Estimates from a network trained on simulations for possibly hypothetical materials (not first-principles results)

MgPt2Si2 (P-31m) | ML-r2SCAN | lowest of the three principal unscreened plasma energies 4.38 eV
monoclinic ZrTe3(001) on top of cubic Si(111) | ML-r2SCAN+rVV10 | smallest cross-interface atomic separation 2.58 Å
Hf2NbRh5 (Pbam) | ML-r2SCAN | reflectivity at the dip wavelength 48.7 %
La5AgTe2 (Pbam) | ML-r2SCAN+rVV10 | imaginary part of the interband dielectric function at 1.25 eV 27.2